Surrogate-model predictions

crystal, functional, remark, separation work [J/m2]
Fm-3m Ag(111)/Fm-3m Ar(110) stack, surrogate r²SCAN+rVV10, this method failed a lab check: work of separation, 0.17
P63/mmc Cr2AlC(0001)/Fm-3m LaS(100) stack, surrogate r²SCAN+rVV10, -, 2.14
P63mc MoN(10-10)/Cmcm YGe3(010) stack, surrogate r²SCAN+rVV10, -, 2.74
Im-3m Mo(110)/I-43m Pd16S7(110) stack, surrogate r²SCAN+rVV10, -, 4.01
P-6m2 MoP(10-10)/P63mc Ru7B3(10-10) stack, surrogate r²SCAN+rVV10, -, 3.92
P-4m2 Si3Ge(210) [diamond structure (310)]/Pnnm FeP2(101) stack, surrogate r²SCAN+rVV10, -, 2.32
P21/c Pd7Se2(001) on Fm-3m Al(110), surrogate r²SCAN+rVV10, -, 3.8
I4/mmm NbPd3(112)/R-3 La4Ti3O12(0001) stack, surrogate r²SCAN+rVV10, this method failed a lab check: work of separation, 1.7